formula; symmetry; system; method; remark; result
film of CuAl(11-2) on rhombohedral LaAlO3(11-20); -; -; ML-r2SCAN+rVV10; this method failed a lab check; work of separation 1.4 J/m²
Ra3Mo2O9; C2/c; -; ML-HSE06; without LO-TO splitting; highest zone-center phonon 872 cm⁻¹
Ca2Ge2Rh3; C2/m; -; ML-r2SCAN+rVV10; -; predicted band gap 0.0 eV
Ga15RhON15; Cm; -; ML-r2SCANh; -; electronic permittivity 5.7
Lu2NiP2; P-4m2; -; ML-r²SCAN; -; shear modulus 69 GPa
UAlSn2; R-3m; -; ML-r²SCAN; -; shear modulus 37 GPa
Zr15Ti4Se12S6; P3m1; (11-20) surface; ML-RPBE; -; adsorption energy of N by RPBE -1.9 eV
RbLaS2(10-14) with a CuAl2(110) overlayer; -; -; ML-r2SCAN+rVV10 with HSE06 band edges; this method failed a lab check; electron barrier 0.8 eV